ML estimates for materials that may not exist (not first-principles results)

When two-layer MoAg2Se4 is calculated with ML-r²SCAN+rVV10 (remark: this method failed a lab check), the work of separation is 0.290 J/m^2. We ran ML-r²SCAN+rVV10 on two-layer ZrSeTe (remark: this method failed a lab check) and found that its work of separation is 0.300 J/m^2. When two-layer ScOCl is calculated with ML-r²SCAN+rVV10 (remark: this method failed a lab check), the work of separation is 0.209 J/m^2. We ran ML-r²SCAN+rVV10 on bilayer Pb(OH)2 (remark: this method failed a lab check) and found that its work of separation is 0.502 J/m^2. When two-layer NiTe is calculated with ML-r²SCAN+rVV10 (remark: this method failed a lab check), the work of separation is 0.607 J/m^2. We ran ML-r²SCAN+rVV10 on two-layer PdTeSe (remark: this method failed a lab check) and found that its work of separation is 0.597 J/m^2. We ran ML-r²SCAN+rVV10 on two-layer HfTiSe4 (remark: this method failed a lab check) and found that its work of separation is 0.306 J/m^2. When two-layer Ba2PdSe4 is calculated with ML-r²SCAN+rVV10 (remark: this method failed a lab check), the work of separation is 0.365 J/m^2.